Zr5Al10Si4P6 (I4/mmm) | ML-r²SCAN | CIE L* 76.7
Pd3In (Pmmn) | ML-r²SCAN | CIE L* 81.8
monoclinic YbEuZnIn (C2/m, monoclinic) | ML-r²SCAN | CIE L* 78.7
rhombohedral Ti4Al2C3 (R-3m, rhombohedral) | ML-r²SCAN | CIE L* 74.9
trigonal Ga3Te9Ir4Pt2 (P-3m1, trigonal) | ML-r2SCAN+rVV10 | CIE L* 75.6
colusite Cu13Ge3WS16 | ML-r²SCAN | CIE L* 64.1
YPd2ZnGa2 (P-3m1) | ML-r²SCAN | CIE L* 81.4
monoclinic Pd2GaAl8 (C2/m, monoclinic) | ML-r²SCAN | CIE L* 85.8
Sr3AuSi5 (P-62m) | ML-r²SCAN | CIE L* 70.7
monoclinic Zr10ScAu2N7 (P21, monoclinic) | ML-r²SCAN | CIE L* 77.4
YAl2Zn2Cu9 (P4/mmm) | ML-r²SCAN | CIE L* 85.2
Sr6Ga5N (R-3c) | ML-r²SCAN | CIE L* 73.7
monoclinic BaGa3SbPd3Pt (P2, monoclinic) | ML-r²SCAN | CIE L* 79.6
monoclinic B5Ti2O12 (C2/m, monoclinic) | ML-r²SCAN | CIE L* 38.2
hexagonal Mg3Pd2Sn2 (P63/mmc, hexagonal) | ML-r²SCAN | CIE L* 82.4
tetragonal Zr2NbNi2 (P4/mbm, tetragonal) | ML-r²SCAN | CIE L* 79.9
tetragonal Sr2IrAu (P4/mmm, tetragonal) | ML-r²SCAN | CIE L* 80.3
orthorhombic CuPt5 (Cmmm, orthorhombic) | ML-r²SCAN | CIE L* 89.1
monoclinic Pd2InScGa4 (P2/m, monoclinic) | ML-r2SCAN+rVV10 | CIE L* 81.2
tetragonal LaTaWIr2 (I-4m2, tetragonal) | ML-r²SCAN | CIE L* 76.4
rhombohedral Ag2PtAu (R3m, rhombohedral) | ML-r²SCAN | CIE L* 82.5
tetragonal BaAuIn5 (P4/mmm, tetragonal) | ML-r²SCAN | CIE L* 88.3
tetragonal La2PO (P4/mmm, tetragonal) | ML-r2SCAN+rVV10 | CIE L* 54.8
orthorhombic CoSiGe7Ir7Pd8 (Pmm2, orthorhombic) | ML-r²SCAN | CIE L* 76.9
tetragonal SrZnGa3 (I-4m2, tetragonal) | ML-r²SCAN | CIE L* 80.3
rhombohedral TiBe3 (R-3m, rhombohedral) | ML-r²SCAN | CIE L* 77.2
trigonal La2Au6Ga (P-3m1, trigonal) | ML-r²SCAN | CIE L* 83.1
cubic GePt6Cu (Fm-3m, cubic) | ML-r²SCAN | CIE L* 84.5
monoclinic Pd4Ge2Bi3 (C2/m, monoclinic) | ML-r²SCAN | CIE L* 83.4
rhombohedral HfMoAg (R3m, rhombohedral) | ML-r²SCAN | CIE L* 79.9
monoclinic Sc14Nb3Zn2Ru15 (Pm, monoclinic) | ML-r²SCAN | CIE L* 76.4
orthorhombic Hf2NbWC4 (Pmmn, orthorhombic) | ML-r²SCAN | CIE L* 70.4